These calculated values have been blurred a little, so none is exact

1. m-HfO2, pair made of barium on the hafnium site and magnesium on the hafnium site: approximate HSE06 (remark: the host may rearrange around Ba_Hf–Mg_Hf(0); the host may rearrange around Ba_Hf(0)) binding energy of the complex (Ba_Hf^0 + Mg_Hf^0 → (Ba_Hf–Mg_Hf)^0, positive if bound) 1.92 eV
2. 4H-SiC in P6_3mc, pair made of a silicon-on-carbon antisite and oxygen at an interstitial site: approximate HSE06 binding energy of the complex (Si_C^+1 + O_i^+1 → (Si_C–O_i)^+2, positive if bound) 2.73 eV
3. α-quartz SiO2 in P3221, Sn on Si's site next to Sn on Si's site: approximate HSE06 binding energy of the complex (Sn_Si^0 + Sn_Si^0 → (Sn_Si–Sn_Si)^0, positive if bound) -0.3 eV